# A fitted model's guesses for materials that may not exist (not calculations)

Calculations on Sc2Pd2Ga [Immm] with ML-r²SCAN yield a universal anisotropy index of 1.61.
Calculations on Ba2CaIn2Ge2 [Immm] with ML-r²SCAN yield a universal anisotropy index of 0.55.
With ML-r²SCAN, we obtain for GeFe2Te3 [P4/mmm] a universal anisotropy index of 1.19.
Calculations on NpNi2O4 [Imma] with ML-r²SCAN+U yield a universal anisotropy index of 0.64.
With ML-r²SCAN, we obtain for Ba3Fe2O3S4 [P63] a universal anisotropy index of 0.211.
With ML-r²SCAN, we obtain for Ca6Cu5PS7 [P-6m2] a universal anisotropy index of 0.152.
Calculations on Hf2Pt9O [P4/mmm] with ML-r²SCAN yield a universal anisotropy index of 0.261.
With ML-r²SCAN, we obtain for Ta24Os5Au3 [C222] a universal anisotropy index of 0.136.
With ML-r²SCAN+rVV10, we obtain for BeZnSn2As4 [I-42m] a universal anisotropy index of 0.44.
With ML-r²SCAN+U, we obtain for Pb2ZrTcO6 [R3] a universal anisotropy index of 1.78.
Calculations on thallium monoselenide [P63/mmc] with ML-r²SCAN yield a universal anisotropy index of 0.87.
With ML-r²SCAN+rVV10, we obtain for CaAgP [P63/mmc] a universal anisotropy index of 0.75.
With ML-r²SCAN, we obtain for Ti4C3 [Cmmm] a universal anisotropy index of 0.175.
With ML-r²SCAN, we obtain for BaTi2Sb2 [C2/m] a universal anisotropy index of 0.76.
With ML-r²SCAN, we obtain for Y4Ni2Al5 [P2/m] a universal anisotropy index of 0.91.
With ML-r²SCAN, we obtain for Sc5Fe2Ga5 [Immm] a universal anisotropy index of 0.63.
With ML-r²SCAN, we obtain for Mn5Mg [Cmmm] a universal anisotropy index of 2.35.
With ML-r²SCAN, we obtain for ZrNi4Ga3 [Pca21] a universal anisotropy index of 0.37.
With ML-r²SCAN, we obtain for CrCo2Cu3Os2Pt8 [P4/mmm] a universal anisotropy index of 0.58.
Calculations on CeRuSn [P4/nmm] with ML-r²SCAN yield a universal anisotropy index of 1.22.
With ML-r²SCAN, we obtain for La2Ag2SbAs [P3m1] a universal anisotropy index of 0.38.
With ML-r²SCAN, we obtain for La7Bi [Fm-3m] a universal anisotropy index of 0.52.
Calculations on Ru5YMg6 [Immm] with ML-r²SCAN yield a universal anisotropy index of 1.31.
With ML-r²SCAN, we obtain for Y4Pt2In5 [P2/m] a universal anisotropy index of 0.50.